{"compound": "Pd₃Bi₄(201̄)", "space_group": "C2/m", "method": "ML-r2SCAN", "γ_surf [J/m^2]": 0.6}